Machine-learning estimates, not calculations

ML-r2SCAN+rVV10 run on Fm-3m YN(100) on Fm-3m SrCl2(111) finished: work of separation = 0.23 J/m²
ML-r2SCAN+rVV10 run on Cmce BaB2Se6 (001) on Fm-3m KH (110) finished: work of separation = 0.26 J/m²